Machine-learning estimates (not simulated directly):

We ran ML-DFT (r2SCAN) on MgPt9Al2 (space group P4/mmm) and found that its average sound speed v_avg is 2.62 km s⁻¹.
When Hf₄Ru₇Si₂Sb₂ (space group Cmm2) is calculated with ML-DFT (PBEsol), the net spin moment is 0.000 μ_B/atom.
We ran ML-r2SCAN+rVV10 on the (001) face of Ta₅Ni₄Se₂ (space group I4/mmm) and found that its scalar surface stress ½ Tr f (positive if tensile) is 0.29 N/m.
We ran ML-DFT (r2SCAN) on Sc₂RuAl₄Ge₂ (space group I4/mmm) and found that its fractional change in magnetic moment per fractional change in volume is 1.21.
We ran ML-r2SCAN+U on Li₂NbO(SeO₄)₂ (space group I4cm) and found that its density is 3.58 g cm⁻³.
We ran ML-DFT (r2SCAN) on La₂Mg₃AuAs₄ (space group P4̄m2) and found that its L* value is 67.8.
We ran ML-DFT (r2SCAN) on La2YCu2Al7 (space group R-3m) and found that its interband part of Im ε(ω) at a photon energy of 1.5 eV is 36.3.
When Pnnm CrB4(001) on I-42d CuAlTe2(110) is calculated with ML-r2SCAN+rVV10 with HSE06 band edges (remark: this method failed a lab check), the Φ_Bp is 0.73 eV.
We ran ML-hybrid DFT (HSE06) on an oxygen self-interstitial in Na₂SnO₂ (space group P1̄) (remark: further charges may be stable) and found that its (+/0) thermodynamic transition level below the conduction band edge is 2.17 eV.
We ran ML-DFT (r2SCAN) on BaNiCuAl₅ (space group P4mm) and found that its plasmonic FOM (−Re ε/Im ε) at 633 nm is 0.05.
We ran ML-DFT (r2SCAN) on LaNiHfIn₂ (space group P4/nmm) and found that its interband part of Im ε(ω) at a photon energy of 5 eV is 7.88.
When Eu₄Pt₃Sc (space group Pmm2) is calculated with ML-DFT (r2SCAN), the λ × ρ_0 is 28.8 ×10⁻¹⁶ Ω m².